ML-r2SCAN with hybrid band edges gives amorphous Sr0.6Hf0.4O1.4 on a 4H-SiC substrate (remark: a learned potential made the glass; this method failed a lab check) an electron barrier of 0.00 eV.
ML-r2SCAN with hybrid band edges gives amorphous GaYO3 on a gallium nitride substrate (remark: a learned potential made the glass; this method failed a lab check) an electron barrier of 0.98 eV.